Approximate values from a learned model for known or invented materials (not first-principles results).

C14O3Sr3 (space group I4/mmm, No. 139) | ML-r2SCAN+rVV10 | unscreened plasma frequency 3.98 eV
B2CoLa2N2Ru (space group P-4m2, No. 115) | ML-r²SCAN | unscreened plasma frequency 3.62 eV
Gd3PTi4 (space group R-3m, No. 166) | ML-r²SCAN | unscreened plasma frequency 2.06 eV
MnNi14Ta (space group P4/mmm, No. 123) | ML-r²SCAN | unscreened plasma frequency 3.28 eV